Estimated by a model fitted to DFT

ML-HSE06 run on HfO2 (Pca21), Mg on the Hf sublattice immediately neighbouring Cr at an interstitial site finished: binding energy (positive if they attract) (Mg_Hf(-1) + Cr_i(+4) → Mg_Hf–Cr_i(+3)) = 2.07 eV
ML-estimated HSE06 run on silicon, nearest-neighbor pair of a Mn interstitial and a C_Si substitution finished: binding energy (Fermi level at the conduction band's bottom) = 0.19 eV